crystal	space group	method	optical dielectric constant
BaMg(AsO4)F	C2/c	ML-HSE06	2.8
AlHfVO6	Pc	ML-HSE06	5.2